# Machine-learning estimates

With ML-r2SCAN with HSE06 band edges, we obtain for the N_O defect in WCu2O4 (Fddd, #70) (remark: further charges may be stable) a (-/0) defect level above the top of the valence band of 0.92 eV. Calculations on the Te_Br defect in caesium cadmium bromide (P6_3/mmc, #194) with ML-r2SCAN+rVV10 with HSE06 band edges (remark: further charges may be stable) yield a (-/0) defect level above the top of the valence band of 1.88 eV.